Sc<sub>2</sub>CuLa<sub>9</sub> (#123) | ML-r2SCAN meta-GGA | interband ε2 (5 eV) 3.87